Properties predicted by machine learning for possibly hypothetical materials:

We ran ML-r²SCAN+rVV10 with HSE06 band edges on the monoclinic alumina(100)/tetragonal cadmium tin phosphide (100) interface, lattice match 3 and found that its hole barrier from Al2O3 into CdSnP2 is -2.59 eV.
When aluminum magnesium zirconium oxide glass (Al0.74Mg0.16Zr0.1O1.47) is calculated with ML-r²SCAN with HSE06's shift (remark: a learned potential made the glass; this method failed a lab check), the estimated Tauc-plot optical bandgap is 5.63 eV.
We ran ML-HSE06 on the (100) facet of K2WS4 (potassium tungsten sulfide) (space group Pnma) (from the bulk band edges) and found that its IP is 5.68 eV.
We ran ML-r²SCAN+rVV10 on Se-Te-Ge glass (25 at.% Te and 4 at.% Ge, balance Se) (remark: a learned potential made the glass) and found that its energy of formation from the elements is 0.08 eV atom⁻¹.
When Pmmn Ag3Sn(100) on Fd-3m La2Zr2O7(110) is calculated with ML-r²SCAN+rVV10 (remark: this method failed a lab check), the work of separation per unit area is 0.57 J/m².
When amorphous Zn42W30Nb28 oxide is calculated with ML-r²SCAN+rVV10 (remark: a learned potential made the glass), the density ρ is 5.38 g/cm3.
We ran ML-HSE06 on CsNa2La2NdO6 (space group R3) (remark: 4f levels left out) and found that its estimated E_g is 4.72 eV.
We ran ML-r²SCAN+rVV10 on silver(111) on top of tantalum disilicide (0001) (C40 structure) (remark: this method failed a lab check) and found that its interface separation energy is 2.35 J/m².
When Al3Si2 (space group Pmma) is calculated with ML-r2SCAN, the ΔH_f is 0.09 eV atom⁻¹.
When InP0.375As0.625/Cd0.75Mg0.25Se0.9375Te0.0625 grown on InAs(001) is calculated with ML-HSE06 with spin–orbit coupling (remark: this method failed a lab check), the hole barrier from InAs0.625P0.375 into Cd0.75Mg0.25Se0.9375Te0.0625 is 0.75 eV.
We ran ML-r²SCAN+rVV10 on Pr3Si2Te8I (space group C2/c) (remark: 4f levels left out) and found that its estimated E_g is 1.34 eV.
We ran ML-r²SCAN and r²SCAN+rVV10 on Ag3AlSe3 (silver aluminum selenide) (space group P21/c) and found that its static relative permittivity is 12.8.